Neural-network predictions for known or invented materials (not calculations):

When glassy Si9Te33Se58 (at.%) is calculated with ML-r2SCAN+D3 (remark: a learned potential made the glass), the formation energy is -0.07 eV/atom. We ran ML-r2SCAN on orthorhombic Sr2Ga3O5 in Pnnm and found that its optical dielectric constant is 4.11.